Output of a DFT surrogate for materials that may not exist.

## Sr2InSbO6 (space group #225)
ML-r2SCAN, averaged at 300 K, over all directions results
mean hole mass: 1.78 mₑ

## AlGaN2(000-1) covered by Ag3Sn
ML-r2SCAN with HSE06 band edges results
remark: this method failed a lab check
electron barrier: 2.84 eV

## LaNbO4 (lanthanum niobium oxide) (space group #12), (001) slab
an ML model of the study of adsorption in HSE06 (starting from r2SCAN's structures) results
adsorption energy of OH by HSE06: 2.30 eV

## Ca-Mg-Ag compound CaMg6Ag6 (space group #71)
ML-PBEsol results
predicted band gap: 0.00 eV